Machine-learning estimates, not calculations

crystal; method; remark; work of separation [J/m²]
Pm-3m FeRh(100) on Pm-3m SrTiO3(100); ML-predicted r2SCAN+rVV10; this method failed a lab check: work of separation; 2.44
scheelite-type CaZnF₄ (001) with a cubic ScS (100) overlayer; ML-predicted r2SCAN+rVV10; this method failed a lab check: work of separation; 1.24
perovskite CaSnO₃ (100) with an orthorhombic BaMgF₄ (010) overlayer; ML-predicted r2SCAN+rVV10; -; 1.01
P-62m Pd2Si(10-10) on R-3m RbErS2(10-14); ML-predicted r2SCAN+rVV10; this method failed a lab check: work of separation; 0.94
fcc Co (100) with a tetragonal V₈N (110) overlayer; ML-predicted r2SCAN+rVV10; -; 4.71
oP₁₀-CrB₄ (101) with an orthorhombic IrGe (001) overlayer; ML-predicted r2SCAN+rVV10; -; 2.82
rhombohedral NaScO₂ (10-14) with an AuCu3-type TmIn₃ (110) overlayer; ML-predicted r2SCAN+rVV10; this method failed a lab check: work of separation; 0.93
cubic Ta₃Al₂C (110) with a β-Mn-type Mo₃Al₂C (110) overlayer; ML-predicted r2SCAN+rVV10; -; 5.84
sillenite Bi₁₂GeO₂₀ (100) with a tetragonal ZnP₂ (001) overlayer; ML-predicted r2SCAN+rVV10; -; 0.77
Fd-3m C(111) on I41/amd ScVO4(101); ML-predicted r2SCAN+rVV10; -; 1.66
hexagonal YGa₂ (10-11) with a hexagonal Tm (0001) overlayer; ML-predicted r2SCAN+rVV10; -; 2.5
Pnma CoB(210) on Pm-3m NdCd(100); ML-predicted r2SCAN+rVV10; -; 3.67
Pca21 HfO2(210) on R-3c InF3(01-12); ML-predicted r2SCAN+rVV10; -; 1.63
Fm-3m YH2(110) on Cmcm TlI(010); ML-predicted r2SCAN+rVV10; this method failed a lab check: work of separation; 0.87
orthorhombic ZrPtGe (100) with a cubic Nb₃Sn (110) overlayer; ML-predicted r2SCAN+rVV10; -; 4.19
chalcopyrite MgGeP₂ (110) with a tetragonal Ga₂Te₅ (101) overlayer; ML-predicted r2SCAN+rVV10; -; 1